Machine-learning estimates, not calculations

Calculations on Cl on C's site next to interstitial Fe in 4H-SiC (space group P63mc) with estimated HSE (remark: shallow levels aren't counted) yield a (+/0) defect level above the top of the valence band of 2.35 eV. With ML-HSE, we obtain for the (Sn_Hf + C_i) complex in monoclinic HfO2 (space group P2_1/c, no. 14) (remark: shallow levels aren't counted) a (2-/4-) defect level above the top of the valence band of 4.9 eV.